Learned estimates of DFT results for possibly hypothetical materials (not calculations).

NiAs on AlGaSb2(001) by ML-r2SCAN with HSE06 band edges (remark: this method failed a lab check) -> electron barrier 0.5 eV